Q: What does ML-r2SCAN meta-GGA give for WSi2N4 (P21/m)?
A: The estimated SOC-corrected band gap is 0.61 eV.